A fitted model's guesses for real and hypothetical materials

According to ML-TASK, orthorhombic YbTi2Be3AgO9 (space group #20) has a predicted E_gap of 0.74 eV.
At the ML-DFT-r2SCAN level, amorphous Al55Mg18Si16Ti11 oxide (remark: a learned potential made the glass) shows an energy of formation of -3.06 eV/atom.
At the ML-r2SCAN+rVV10 with HSE06 band edges level, CaF2(110) on hexagonal Si3N4(10-10), lattice match 2 shows a valence band discontinuity ΔE_v (positive if higher in the film) of -4.08 eV.
At the ML-r2SCAN+rVV10 level, P-62m TaN(10-10) on I4mm BaSrTi2O6(100) [perovskite (110)] (remark: this method failed a lab check) shows a work of separation W_sep of 2.63 J/m².
At the ML-r2SCAN+rVV10 level, Fm-3m NaF(100) on I41/amd TiO2(112) (remark: this method failed a lab check) shows a work of separation W_sep of 0.36 J/m².
According to ML-r2SCAN+rVV10, a film of GaPO4(10-10) on hexagonal CuI(0001)B, lattice match 2 (remark: this method failed a lab check) has a work of separation W_sep of 0.39 J/m².
At the ML-DFT-HSE06 level, orthorhombic Re2MoCl6 (space group #64) shows a predicted E_gap of 2.78 eV.
At the ML-DD-r2SCANH level, triclinic C18H26N4NiO4 (space group #2) shows a predicted E_gap of 5.16 eV.
At the ML-DFT-r2SCAN level, the tetragonal ThLa (203) surface (space group #129) shows a surface energy σ of 0.91 J/m².
At the ML-r2SCAN+rVV10 level, the tetragonal ScCdSb2 (103) surface (space group #129) shows an electron work function of 4.32 eV.
According to ML-DFT-r2SCAN, amorphous SiO2/HfO2 with a mixed-oxide dipole layer (75% Po, 25% Yb) (remark: a learned potential made the glass; this method failed a lab check; the HfO2 is largely crystalline) has a change in threshold voltage of -0.770 V.
At the ML-DFT-r2SCAN level, cubic Co6PdPt (space group #225) shows a shear modulus of elasticity of 88 GPa.
According to ML-HSE06 + spin-orbit coupling, GaAs0.6875Sb0.3125/In0.0625Al0.8125Ga0.125As grown on In0.375Ga0.625As(001) (remark: this method failed a lab check) has a valence band discontinuity ΔE_v (positive if higher in the first layer) of 0.69 eV.
At the ML-r2SCAN with HSE06 band edges level, the GaP(100)/ZrOs2 interface (remark: this method failed a lab check) shows an n-type Schottky barrier of 0.97 eV.
At the ML-DFT-r2SCAN level, rhombohedral Zr5Cu3N2 (space group #166) shows an electron-phonon resistivity at 300 K of 104 micro-ohm cm.
At the ML-HSE06 + spin-orbit coupling level, Al0.625Ga0.375As0.75Sb0.25/In0.0625Al0.5Ga0.4375As0.375Sb0.625 grown on GaAs(001) (remark: this method failed a lab check) shows a valence band discontinuity ΔE_v (positive if higher in the first layer) of -0.53 eV.
At the ML-r2SCAN+rVV10 level, amorphous Ta91Al9 oxide (remark: a learned potential made the glass) shows a formation energy E_f of -3.04 eV/atom.
At the ML-r2SCAN+rVV10 with HSE06 band edges level, the TiN(001)/GaN(11−20) interface shows an n-type Schottky barrier of 0.78 eV.
At the ML-r2SCAN+U+rVV10 level, Cs3Fe2Cl9 (space group P63/mmc) (remark: without LO-TO splitting) shows a highest optical phonon frequency at Γ of 332 1/cm.
According to ML-HSE06 + spin-orbit coupling, GaAs/AlAs0.5P0.5 on InP(001) (remark: this method failed a lab check) has a conduction band discontinuity ΔE_c (positive if higher in the second layer) of 0.15 eV.
According to ML-DFT-HSE06, rhombohedral Si8C9 (space group #160) has a predicted E_gap of 2.47 eV.
At the ML-DFT-r2SCAN level, FeCo2Ga on ZnO(000-1) shows an interfacial energy of 2.04 J/m².
At the ML-r2SCAN+rVV10 level, triclinic LiCd2AlTe4 (space group #1) shows an E_f of -0.65 eV/atom.
At the ML-r2SCAN+rVV10 level, a film of NiAl(110) on TiO2(101) [P42/mnm] (remark: this method failed a lab check) shows a work of separation W_sep of 1.32 J/m².